At the ML-DFT-r2SCAN level, Nb$_{2}$Au$_{2}$In (#152) shows an optical dielectric constant (real part, 633 nm) of 4.3. According to ML-DFT-r2SCAN, Y$_{7}$Ag$_{13}$Pd$_{9}$Au$_{2}$ (#59) has an optical dielectric constant (real part, 633 nm) of -3.7. At the ML-DFT-r2SCAN level, RuPdPt14 (P4/mmm) shows an optical dielectric constant (real part, 633 nm) of -25.9. At the ML-DFT-r2SCAN level, CaScFe2Co2 (P-3m1) shows an optical dielectric constant (real part, 633 nm) of 0.5. According to ML-DFT-r2SCAN, Ba$_{6}$Al$_{9}$Ni$_{8}$Pt$_{4}$ (#64) has an optical dielectric constant (real part, 633 nm) of -2.8. At the ML-DFT-r2SCAN level, Zr$_{2}$CoAg (#123) shows an optical dielectric constant (real part, 633 nm) of -1.7. According to ML-DFT-r2SCAN, Au$_{3}$Zr (#63) has an optical dielectric constant (real part, 633 nm) of -0.5. According to ML-DFT-r2SCAN, Zr$_{2}$Ti$_{3}$In$_{4}$Fe$_{12}$W$_{9}$ (#229) has an optical dielectric constant (real part, 633 nm) of 4.0. At the ML-DFT-r2SCAN level, Ba$_{3}$AgZn (#12) shows an optical dielectric constant (real part, 633 nm) of -6.0. According to ML-DFT-r2SCAN, PdPt$_{6}$Al$_{5}$ (#71) has an optical dielectric constant (real part, 633 nm) of -4.1. According to ML-DFT-r2SCAN, Sc$_{2}$AgCu$_{4}$Ga$_{3}$ (#115) has an optical dielectric constant (real part, 633 nm) of -9.4. According to ML-DFT-r2SCAN, La4NiPt3 (Pmm2) has an optical dielectric constant (real part, 633 nm) of 1.9. At the ML-DFT-r2SCAN level, Li15Th5Cu12Rh4 (C2/m) shows an optical dielectric constant (real part, 633 nm) of -6.7. At the ML-DFT-r2SCAN level, S$_{5}$Pd$_{2}$Ta$_{5}$ (#12) shows an optical dielectric constant (real part, 633 nm) of 6.6. At the ML-DFT-r2SCAN level, Ba3Sr3Y2Mg16 (P321) shows an optical dielectric constant (real part, 633 nm) of -9.8. According to ML-DFT-r2SCAN, Mg$_{9}$Ga$_{2}$Sn (#123) has an optical dielectric constant (real part, 633 nm) of -25.2.